ML estimates for materials that may not exist (not simulated directly):

* a-HfMgOxNy (Hf:Mg = 74:26, O:N = 59:41): ML-r2SCAN+rVV10 (remark: a learned potential made the glass) mass per unit volume 8.6 g cm⁻³
* a-Fe0.51Zr0.06B0.34N0.09: ML-r2SCAN (remark: a learned potential made the glass) mass per unit volume 6.7 g cm⁻³
* a-Te0.45Al0.32Bi0.16Ge0.07O1.76: ML-r2SCAN+rVV10 (remark: a learned potential made the glass) mass per unit volume 5.4 g cm⁻³
* a-Ga0.88Zn0.07Mg0.05O1.44: ML-r2SCAN+rVV10 (remark: a learned potential made the glass) mass per unit volume 5.2 g cm⁻³